Estimates, from a fitted model

Each compound, then its ML-estimated Debye temperature [K]
In0.55Sn0.45Te (indium tin telluride) | 166
TmO (thulium oxide) | 352
RhFe4P12 (rhodium iron phosphide) | 670
CeN10P4 | 578
KZrRbSe3 (potassium zirconium rubidium selenide) (#62) | 167
Mg2.4Zn0.6Sb0.995Bi0.995Te0.01 | 198
Ge2Pb | 212
Nb0.88Mn2.12 intermetallic | 414
LaAgO2 (lanthanum silver oxide) | 250
CaFeSi4Ge3 | 433
Rh0.95Al0.05 intermetallic | 477
YbGa4Os intermetallic | 266
Co4Ta intermetallic | 381
Ho4Al3S4 (holmium aluminum sulfide) | 330
Ga20Nb4Te (gallium niobium telluride) (#87) | 282
CuBa2S2 (copper barium sulfide) | 245